Machine-learning estimates, not calculations

According to ML-estimated HSE06 hybrid DFT, the K–N complex (K(i)–N(i)) in 4H-SiC has a binding energy of the complex for (K(i)–N(i))^× from K(i)^• + N(i)′ (energy released on pairing) of 1.33 eV.
At the ML-HSE06 hybrid DFT level, the Lu–Sn complex (LuGe–SnGe) in diamond-cubic Ge [Fd-3m] shows a binding energy of the complex for neutral pair from neutral constituents (energy released on pairing) of -0.05 eV.